Neural-network predictions for possibly hypothetical materials (not simulated directly):

With ML-DFT (r2SCAN), we obtain for Sr6IrRuO12 in #127 an absolute spin polarisation at the Fermi level of 40 %.